{"compound": "Al-Hf-Ti-Ge-O glass (cation ratio Al:Hf:Ti:Ge = 61:22:12:5)", "method": "ML-r2SCAN with HSE06's shift", "remark": "a learned potential made the glass; this method failed a lab check", "predicted Tauc gap energy ET [eV]": 4.40}
{"compound": "germanium-antimony-tellurium glass (6 at.% Ge, 26 at.% Sb and 68 at.% Te)", "method": "ML-r2SCAN with HSE06's shift", "remark": "a learned potential made the glass; this method failed a lab check", "predicted Tauc gap energy ET [eV]": 0.57}
{"compound": "germanium-phosphorus-tellurium glass (8 at.% Ge, 11 at.% P and 81 at.% Te)", "method": "ML-r2SCAN with HSE06's shift", "remark": "a learned potential made the glass; this method failed a lab check", "predicted Tauc gap energy ET [eV]": 0.53}
{"compound": "Nb-Ti-La-O glass (cation ratio Nb:Ti:La = 58:28:14)", "method": "ML-r2SCAN with HSE06's shift", "remark": "a learned potential made the glass; this method failed a lab check", "predicted Tauc gap energy ET [eV]": 4.19}
{"compound": "magnesium-tellurium-selenium glass (33 at.% Mg, 28 at.% Te and 39 at.% Se)", "method": "ML-r2SCAN with HSE06's shift", "remark": "a learned potential made the glass; this method failed a lab check", "predicted Tauc gap energy ET [eV]": 1.63}
{"compound": "Zr-Zn-Hf-Ta-O glass (cation ratio Zr:Zn:Hf:Ta = 66:19:11:4)", "method": "ML-r2SCAN with HSE06's shift", "remark": "a learned potential made the glass; this method failed a lab check", "predicted Tauc gap energy ET [eV]": 5.04}
{"compound": "amorphous Hf56Zr33Ta7Si4 oxide", "method": "ML-r2SCAN with HSE06's shift", "remark": "a learned potential made the glass; this method failed a lab check", "predicted Tauc gap energy ET [eV]": 5.12}
{"compound": "Te-B-Zn-O glass (cation ratio Te:B:Zn = 61:35:4)", "method": "ML-r2SCAN with HSE06's shift", "remark": "a learned potential made the glass; this method failed a lab check", "predicted Tauc gap energy ET [eV]": 3.72}
{"compound": "germanium-antimony-sulfur glass (22 at.% Ge, 32 at.% Sb and 46 at.% S)", "method": "ML-r2SCAN with HSE06's shift", "remark": "a learned potential made the glass; this method failed a lab check", "predicted Tauc gap energy ET [eV]": 0.84}
{"compound": "Sn-Zn-Si-O glass (cation ratio Sn:Zn:Si = 59:23:18)", "method": "ML-r2SCAN with HSE06's shift", "remark": "a learned potential made the glass; this method failed a lab check", "predicted Tauc gap energy ET [eV]": 2.65}
{"compound": "amorphous Ge82Te10Nb8 oxide", "method": "ML-r2SCAN with HSE06's shift", "remark": "a learned potential made the glass; this method failed a lab check", "predicted Tauc gap energy ET [eV]": 4.71}
{"compound": "amorphous Co85Ge15 oxide", "method": "ML-r2SCAN with HSE06's shift", "remark": "a learned potential made the glass; this method failed a lab check", "predicted Tauc gap energy ET [eV]": 3.76}
{"compound": "barium-tellurium-selenium glass (5 at.% Ba, 3 at.% Te and 92 at.% Se)", "method": "ML-r2SCAN with HSE06's shift", "remark": "a learned potential made the glass; this method failed a lab check", "predicted Tauc gap energy ET [eV]": 1.38}
{"compound": "B-Li-Si-O glass (cation ratio B:Li:Si = 69:17:14)", "method": "ML-r2SCAN with HSE06's shift", "remark": "a learned potential made the glass; this method failed a lab check", "predicted Tauc gap energy ET [eV]": 7.61}
{"compound": "Al32.7B9.4Si2.7O28.7N26.5 glass", "method": "ML-r2SCAN with HSE06's shift", "remark": "a learned potential made the glass; this method failed a lab check", "predicted Tauc gap energy ET [eV]": 4.73}
{"compound": "B20.6La11.9Si8.6O44.8N14.1 glass", "method": "ML-r2SCAN with HSE06's shift", "remark": "a learned potential made the glass; this method failed a lab check", "predicted Tauc gap energy ET [eV]": 4.89}
{"compound": "Al-Hf-Nb-Si-O glass (cation ratio Al:Hf:Nb:Si = 33:27:22:18)", "method": "ML-r2SCAN with HSE06's shift", "remark": "a learned potential made the glass; this method failed a lab check", "predicted Tauc gap energy ET [eV]": 4.51}
{"compound": "In-Sn-Si-O glass (cation ratio In:Sn:Si = 53:35:12)", "method": "ML-r2SCAN with HSE06's shift", "remark": "a learned potential made the glass; this method failed a lab check", "predicted Tauc gap energy ET [eV]": 2.42}
{"compound": "amorphous Bi72Zn28 oxide", "method": "ML-r2SCAN with HSE06's shift", "remark": "a learned potential made the glass; this method failed a lab check", "predicted Tauc gap energy ET [eV]": 2.96}
{"compound": "amorphous Hf58Sc42 oxynitride with 50% N", "method": "ML-r2SCAN with HSE06's shift", "remark": "a learned potential made the glass; this method failed a lab check", "predicted Tauc gap energy ET [eV]": 3.23}
{"compound": "La40P1.2O49.9N8.8 glass", "method": "ML-r2SCAN with HSE06's shift", "remark": "a learned potential made the glass; this method failed a lab check", "predicted Tauc gap energy ET [eV]": 3.18}
{"compound": "amorphous Al45Y36Zr19 oxide", "method": "ML-r2SCAN with HSE06's shift", "remark": "a learned potential made the glass; this method failed a lab check", "predicted Tauc gap energy ET [eV]": 5.55}
{"compound": "amorphous Sb39As14P47", "method": "ML-r2SCAN with HSE06's shift", "remark": "a learned potential made the glass; this method failed a lab check", "predicted Tauc gap energy ET [eV]": 0.49}
{"compound": "amorphous Zn61Ge19Te13In7 oxide", "method": "ML-r2SCAN with HSE06's shift", "remark": "a learned potential made the glass; this method failed a lab check", "predicted Tauc gap energy ET [eV]": 3.04}
{"compound": "Al-Mg-B-O glass (cation ratio Al:Mg:B = 45:36:19)", "method": "ML-r2SCAN with HSE06's shift", "remark": "a learned potential made the glass; this method failed a lab check", "predicted Tauc gap energy ET [eV]": 5.43}
{"compound": "Al32.5Hf10.3O33.2N24 glass", "method": "ML-r2SCAN with HSE06's shift", "remark": "a learned potential made the glass; this method failed a lab check", "predicted Tauc gap energy ET [eV]": 4.12}
{"compound": "P-Te-O glass (cation ratio P:Te = 59:41)", "method": "ML-r2SCAN with HSE06's shift", "remark": "a learned potential made the glass; this method failed a lab check", "predicted Tauc gap energy ET [eV]": 3.87}
{"compound": "Y22.9Hf15.9O50.7N10.4 glass", "method": "ML-r2SCAN with HSE06's shift", "remark": "a learned potential made the glass; this method failed a lab check", "predicted Tauc gap energy ET [eV]": 3.94}
{"compound": "Ge-Al-Ca-O glass (cation ratio Ge:Al:Ca = 50:28:22)", "method": "ML-r2SCAN with HSE06's shift", "remark": "a learned potential made the glass; this method failed a lab check", "predicted Tauc gap energy ET [eV]": 4.68}
{"compound": "Y26.8Zr18.6O9.3N45.4 glass", "method": "ML-r2SCAN with HSE06's shift", "remark": "a learned potential made the glass; this method failed a lab check", "predicted Tauc gap energy ET [eV]": 2.73}
{"compound": "Hf-Si-Lu-Ga-O glass (cation ratio Hf:Si:Lu:Ga = 54:24:13:9)", "method": "ML-r2SCAN with HSE06's shift", "remark": "a learned potential made the glass; this method failed a lab check", "predicted Tauc gap energy ET [eV]": 5.65}
{"compound": "Si31.6La5.4Al1.5O36.8N24.6 glass", "method": "ML-r2SCAN with HSE06's shift", "remark": "a learned potential made the glass; this method failed a lab check", "predicted Tauc gap energy ET [eV]": 5.06}